ScCoGe2 (110) (space group I4mm, no. 107)
functional: an ML model of the study of adsorption in HSE06 (starting from r2SCAN's structures)
S adsorption energy (HSE06): -2.0 eV

Th2TiAl3 (11-23) (space group R-3m, no. 166)
functional: ML-r²SCAN
E_surf: 1.5 J m⁻²

SnTe(100) on monoclinic Ga2O3(100), coincidence cell 2
functional: ML-r2SCAN+rVV10
remark: this method failed a lab check
W_sep: 0.4 J m⁻²

C6H6AsBrO3 (space group P321)
functional: ML-r2SCAN+rVV10
electron band mass: 4 m₀